These calculated values have been blurred a little, so none is exact.

The predicted valence band offset ΔEv (positive if lower in HfSe3) for the HfSe3/PbI2 vdW heterojunction (remark: this method failed a lab check: barrier for holes), using approximate r2SCAN+rVV10 with HSE06 band edges, is -0.53 eV.
The entry for the WTeSe/BiOBr vdW heterojunction (remark: this method failed a lab check: barrier for holes) records the approximate r2SCAN+rVV10 with HSE06 band edges valence band offset ΔEv (positive if lower in WTeSe) as about -2.03 eV.
Approximate r2SCAN+rVV10 with HSE06 band edges valence band offset ΔEv (positive if lower in CH) for CH on MoTeS (remark: unreliable, as it has next to no gap; this method failed a lab check: barrier for holes): -0.55 eV.
At the approximate r2SCAN+rVV10 with HSE06 band edges level, the valence band offset ΔEv (positive if lower in Mo0.75W0.25Te2) for the Mo0.75W0.25Te2/PtSTe vdW heterojunction (remark: this method failed a lab check: barrier for holes) is 0.01 eV.
At the approximate r2SCAN+rVV10 with HSE06 band edges level, the valence band offset ΔEv (positive if lower in SiH) for SiH on MoSi2N4 (remark: this method failed a lab check: barrier for holes) is about 0.00 eV.
For the In2Se3-oct/GeSe vdW heterojunction (remark: unreliable, as it has next to no gap; this method failed a lab check: barrier for holes), the valence band offset ΔEv (positive if lower in In2Se3-oct) expected from approximate r2SCAN+rVV10 with HSE06 band edges is 1.69 eV.
Note on the MoTe2/WSe2 vdW heterojunction (remark: this method failed a lab check: barrier for holes): valence band offset ΔEv (positive if lower in MoTe2) with approximate r2SCAN+rVV10 with HSE06 band edges is about -0.1 eV.
Within approximate r2SCAN+rVV10 with HSE06 band edges, the valence band offset ΔEv (positive if lower in CaFI) for the CaFI/WSe2 vdW heterojunction (remark: this method failed a lab check: barrier for holes) comes to 1.48 eV.
Q: What is the approximate r2SCAN+rVV10 with HSE06 band edges valence band offset ΔEv (positive if lower in PdS2) for the PdS2/MoSeS vdW heterojunction (remark: this method failed a lab check: barrier for holes)? A: 0.21 eV.
Checked the approximate r2SCAN+rVV10 with HSE06 band edges valence band offset ΔEv (positive if lower in CF) for CF on Bi2Se3 (remark: this method failed a lab check: barrier for holes) and got about 2.7 eV.
With exchange and correlation described by approximate r2SCAN+rVV10 with HSE06 band edges, the valence band offset ΔEv (positive if lower in PtSTe) for the PtSTe/WTe2 vdW heterojunction (remark: this method failed a lab check: barrier for holes) is 0.24 eV.
Approximate r2SCAN+rVV10 with HSE06 band edges puts the valence band offset ΔEv (positive if lower in In2Se3-tet) for the In2Se3-tet/TeO2 vdW heterojunction (remark: this method failed a lab check: barrier for holes) at -0.60 eV.
Going by approximate r2SCAN+rVV10 with HSE06 band edges, the valence band offset ΔEv (positive if lower in PtTeS) for the PtTeS/WSeTe vdW heterojunction (remark: unreliable, as it has next to no gap; this method failed a lab check: barrier for holes) should be about 1.27 eV.
The approximate r2SCAN+rVV10 with HSE06 band edges functional places the valence band offset ΔEv (positive if lower in MoSTe) for MoSTe on WSSe (remark: this method failed a lab check: barrier for holes) at about -0.83 eV.
Turning to WS2 on Sb2Te2Se (remark: this method failed a lab check: barrier for holes), the approximate r2SCAN+rVV10 with HSE06 band edges valence band offset ΔEv (positive if lower in WS2) amounts to 0.8 eV.
The approximate r2SCAN+rVV10 with HSE06 band edges data give the valence band offset ΔEv (positive if lower in Sb2Te3) for Sb2Te3 on InSe (remark: this method failed a lab check: barrier for holes) as -1.03 eV.
